Properties predicted by machine learning for possibly hypothetical materials (not simulated directly).

- Sb3As (Pmm2, no. 25): ML-r2SCAN+rVV10 formation enthalpy with spin-orbit coupling 0.06 eV atom⁻¹
- RbPtUSe3 (Cmcm, no. 63): ML-r2SCAN+rVV10 formation enthalpy with spin-orbit coupling -1.24 eV atom⁻¹
- Ni5TiIn4 (P4/mmm): ML-r2SCAN formation enthalpy with spin-orbit coupling -0.22 eV atom⁻¹
- Ni7Ir5 (P2, no. 3): ML-r2SCAN formation enthalpy with spin-orbit coupling 0.03 eV atom⁻¹
- Cs4LaY2BiTe8 (P-1): ML-r2SCAN+rVV10 formation enthalpy with spin-orbit coupling -1.44 eV atom⁻¹
- MoIrPd (P-62m): ML-r2SCAN formation enthalpy with spin-orbit coupling -0.15 eV atom⁻¹
- BaRh2Ni2 (I4/mmm): ML-r2SCAN formation enthalpy with spin-orbit coupling -0.03 eV atom⁻¹
- La8Ni21 (Aem2, no. 39): ML-r2SCAN formation enthalpy with spin-orbit coupling -0.27 eV atom⁻¹